These calculated values have been blurred a little, so none is exact.

Going by approximate r2SCAN, the free energy of segregation to grain boundaries for the Ir(Mo) alloy at 600 K should be -0.21 eV.
[approximate HSE06] The binding energy (positive if they attract) (between neutral defects) for a pair made of a S atom occupying a P lattice site and a Be atom occupying an In lattice site (S_P–Be_In) in zinc-blende indium(III) phosphide (F4̄3m) is about 1.51 eV.
Entry for a PtSSe/MgPSe₃ heterobilayer (remark: this method failed a lab check: barrier for holes): approximate r²SCAN+rVV10 with HSE06 band edges hole barrier from the lower sheet into the upper = -1.00 eV.
Within the approximate HSE06 approximation, the binding energy (positive if they attract) (Fermi level at the conduction band's bottom) for a pair made of an interstitial O atom and an interstitial O atom (Oᵢ–Oᵢ) in zinc-blende Si₀.₅Ge₀.₅ (F4̄3m, an ordered alloy) takes the value 0.46 eV.
Next is V_Al-mediated Mo_Al diffusion in fcc aluminium (Fm3̄m), where approximate r2SCAN puts the solute-vacancy binding energy (positive if they attract) at about 0.1 eV.
With exchange and correlation described by approximate r²SCAN with HSE06 band edges, the electron barrier for HfNi₂Si₂/3C-SiC(100) (remark: this method failed its lab check) is about 0.98 eV.
Next is a PbI₂/GaSe heterobilayer, where approximate r²SCAN+rVV10 with HSE06 band edges puts the electron barrier from the lower sheet into the upper at about -0.8 eV.
The approximate r2SCAN result for the segregation energy at the deepest site of the Al(B) alloy at 600 K is -1.0 eV.
Within the approximate HSE06 with spin–orbit coupling approximation, the electron barrier from the first layer into the second for ZnS0.125Se0.875/Zn0.4375Cd0.5625S0.6875Se0.3125 on GaAs(001) takes the value -0.4 eV.
Applied to a pair made of an interstitial H atom and a Mg atom occupying a Si lattice site (Hᵢ–Mg_Si) in α-quartz silicon dioxide (remark: the host may rearrange around Mg_Si–H_i(+2); the host may rearrange around Mg_Si–H_i(+1)), approximate HSE06 gives the transition level below conduction band (+2/+1) as 7.0 eV.
Going by approximate r2SCAN, the transition level above valence band (+1/-1) for an interstitial H atom (Hᵢ) in low quartz (silicon dioxide) should be 3.6 eV.
According to approximate r2SCAN, the migration barrier (along [0 0 1]) for As hopping between interstitial positions in zircon-type ZrSiO₄ (I4₁/amd, triply positive) equals 1.36 eV.
With exchange and correlation described by approximate HSE06, the transition level above valence band (-1/-2) for a pair made of an interstitial F atom and a Lu atom occupying a Hf lattice site (Fᵢ–Lu_Hf) in monoclinic hafnium dioxide (P2₁/c) (remark: the host may rearrange around Lu_Hf–F_i(-1); Lu_Hf–F_i can rearrange into a lower defect) is about 1.5 eV.
For the transition level above valence band (-1/-3) of a pair made of a Sr atom occupying a Hf lattice site and a N atom occupying an O lattice site (Sr_Hf–N_O) in monoclinic hafnium dioxide (P2₁/c), approximate r2SCAN yields about 2.1 eV.
Property: segregation energy per defect; system: the Cu Σ5(210) grain boundary with substitutional S at the tight site; approximate r2SCAN value: about -1.07 eV.
The approximate HSE06 functional places the binding energy (positive if they attract) (between neutral defects) for a pair made of a Cu atom occupying a Ga lattice site and antisite As on the Ga sublattice (Cu_Ga–As_Ga) in zinc-blende gallium(III) arsenide (F4̄3m) at 2.18 eV.
Here the work of separation for the BaWO₄(101) (scheelite type)–Cu₃Au(111) interface (remark: this method failed a lab check: a work of adhesion's change between two substrates) is given by approximate r²SCAN+rVV10 as about 0.81 J/m².
Applied to an interstitial Na atom at the Si₀.₇₅Ge₀.₂₅-on-Si(110) interface (1.19×10¹⁴ per cm²) (remark: the alloy is an ordered stand-in), approximate r2SCAN gives the segregation energy (from the interior of Si) as about -0.13 eV.
